Estimated by a model fitted to DFT

According to surrogate DFT-HSE06, N_i diffusion in β-gallium(III) oxide (q = 0) has a migration barrier of 1.3 eV.

According to surrogate DFT-r2SCAN, Fe migration by the interstitial mechanism in BeO (P63mc) (wurtzite, charge +1) has a migration barrier of 0.77 eV.

At the ML-predicted DFT-HSE06 level, F on N's site next to La on B's site in BN (F-43m) shows a binding energy Eb for neutral pair from neutral constituents (positive if bound) of 2.63 eV.

At the ML-DFT-HSE06 level, Cl on O's site next to interstitial C in bixbyite In2O3 (Ia-3) (remark: shallow levels aren't counted) shows a trap depth Ec − Et (3+/+) of 0.6 eV.

According to ML-predicted DFT-HSE06, Sn on In's site next to interstitial Fe in zinc-blende InP (F-43m) has a binding energy Eb for neutral pair from neutral constituents (positive if bound) of 0.04 eV.

According to ML-estimated DFT-HSE06, the Cu-Ge pair (Cu_i–Ge_Zr) in HZO (HfZrO4) (#7) (compositionally ordered alloy) (remark: shallow levels aren't counted) has a trap level Et − Ev (+/-) of 3.94 eV.

At the ML-DFT-r2SCAN level, migration of the Bi_Ni–V_Ni pair in orthorhombic nickel monosilicide shows a migration barrier of 2.51 eV.

At the ML-predicted DFT-HSE06 level, the Li-Li pair (Li_i–Li_Si) in alpha-quartz silicon dioxide shows a binding energy Eb for (Li_Si-Li_i)⁺ formed from Li_Si⁰ + Li_i⁺ (positive if bound) of 1.41 eV.

At the ML-predicted DFT-HSE06 level, the K-S pair (K_i–S_C) in cubic diamond (carbon) shows a binding energy Eb for neutral pair from neutral constituents (positive if bound) of 2.55 eV.

At the ML-DFT-HSE06 level, K on Zn's site next to Ti on Zn's site in zinc-blende ZnSe (F-43m) shows a binding energy Eb for (K_Zn-Ti_Zn)⁺ formed from K_Zn⁻ + Ti_Zn²⁺ (positive if bound) of 0.88 eV.

At the ML-DFT-HSE06 level, migration of the Se_O–V_O pair in θ-aluminum oxide (q = 0) shows a migration barrier of 4.43 eV.

According to ML-estimated DFT-r2SCAN, Br_i diffusion in garnet Y3Al5O12 (q = +1) has a migration barrier of 1.13 eV.

According to ML-predicted DFT-HSE06, Nb on Ca's site next to Zr on Ca's site in CaF2 (Fm-3m) has a binding energy Eb for (Nb_Ca-Zr_Ca)²⁻ formed from Nb_Ca⁻ + Zr_Ca⁻ (positive if bound) of 1.01 eV.

According to ML-DFT-r2SCAN, H_i diffusion in fluorite-type nickel disilicide has a migration barrier of 0.41 eV.

At the ML-DFT-HSE06 level, B on Zr's site next to Sc on Zr's site in monoclinic ZrO2 (P21/c) (remark: shallow levels aren't counted) shows a trap level Et − Ev (+/0) of 0.75 eV.

According to ML-estimated DFT-HSE06, Sc on La's site next to Sr on La's site in hexagonal La2O3 (P-3m1) has a binding energy Eb for (Sc_La-Sr_La)⁺ formed from Sc_La⁺ + Sr_La⁰ (positive if bound) of 0.51 eV.